formula & space group & system & functional & result \\
\hline
Ti4La10O3 & I4/mmm, tetragonal & (001) face & ML-r²SCAN & work function 2.48 eV \\
Co2Ca3F12 & P-421m, tetragonal & - & ML-HSE06 & predicted band gap 4.27 eV \\